Rough figures, taken from calculations and perturbed at random

* monoclinic HfO2 [P21/c], Mg on Hf's site next to N on O's site: approximate HSE06 binding energy (positive if they attract) (Mg_Hf(0) + N_O(+2) → Mg_Hf–N_O(+2)) 3.6 eV
* sinoite (Si$_2$N$_2$O), complex of N-site C and a vacant N site: approximate HSE06 (remark: C_N–v_N(0) can rearrange into a lower defect; C_N–v_N can rearrange into a lower defect; v_N can rearrange into a lower defect) binding energy (positive if they attract) (C_N(-1) + v_N(+1) → C_N–v_N(0)) 1.44 eV
* CuAu-type InGaAs$_2$, complex of Ga-site Be and As-site S, modeled as an ordered alloy: approximate HSE06 binding energy (positive if they attract) (between neutral defects) 1.37 eV
* wurtzite GaN, complex of Ga-site Mn and H in an interstitial position: approximate HSE06 binding energy (positive if they attract) (between neutral defects) 2.62 eV
* 4H-SiC, complex of Si-site As and Si-site Ti: approximate HSE06 binding energy (positive if they attract) (between neutral defects) 0.66 eV
* molybdenite (MoS$_2$) [P6$_3$/mmc, no. 194], complex of Mo-site W and H in an interstitial position: approximate HSE06 binding energy (positive if they attract) (between neutral defects) 0.23 eV
* zinc-blende GaAs, complex of As-site Se and As-site Te: approximate HSE06 binding energy (positive if they attract) (Se_As(+1) + Te_As(+1) → Se_As–Te_As(+2)) -0.38 eV
* 2H-WS$_2$ [P6$_3$/mmc, no. 194], complex of W-site Mo and a vacant W site: approximate HSE06 binding energy (positive if they attract) (Mo_W(0) + v_W(-2) → Mo_W–v_W(-2)) -0.23 eV
* corundum (Al$_2$O$_3$), complex of O-site C and O-site N: approximate HSE06 binding energy (positive if they attract) (C_O(0) + N_O(0) → C_O–N_O(0)) 1.99 eV
* cubic In$_2$O$_3$, complex of a vacant In site and F in an interstitial position: approximate HSE06 (remark: v_In–F_i(0) can rearrange into a lower defect; the host may rearrange around v_In–F_i(0); v_In–F_i can rearrange into a lower defect; F_i can rearrange into a lower defect) binding energy (positive if they attract) (v_In(0) + F_i(0) → v_In–F_i(0)) 1.69 eV
* monoclinic ZrO$_2$, complex of Zr-site Si and F in an interstitial position: approximate HSE06 (remark: Si_Zr–F_i can rearrange into a lower defect; the host may rearrange around Si_Zr–F_i(+2); F_i(+1) can rearrange into a lower defect; F_i can rearrange into a lower defect) binding energy (positive if they attract) (Si_Zr(+1) + F_i(+1) → Si_Zr–F_i(+2)) 0.59 eV
* zinc-blende InP [F$\bar{4}$3m, no. 216], complex of P-site O and a P-on-In antisite defect: approximate HSE06 binding energy (positive if they attract) (Fermi level at the conduction band's bottom) 1.62 eV
* diamond cubic Si [Fd$\bar{3}$m, no. 227], complex of In at a substitutional site and Pt at a substitutional site: approximate HSE06 binding energy (positive if they attract) (In_Si(0) + Pt_Si(+1) → In_Si–Pt_Si(+1)) 1.35 eV
* beta-Si$_3$N$_4$, complex of Si-site Ti and a vacant N site: approximate HSE06 binding energy (positive if they attract) (Ti_Si(0) + v_N(+1) → Ti_Si–v_N(+1)) 1.27 eV
* diamond (C), complex of H in an interstitial position and H in an interstitial position: approximate HSE06 binding energy (positive if they attract) (between neutral defects) 2.97 eV
* zircon-type HfSiO$_4$, complex of Si-site B and O-site N: approximate HSE06 binding energy (positive if they attract) (B_Si(-1) + N_O(0) → B_Si–N_O(-1)) 0.13 eV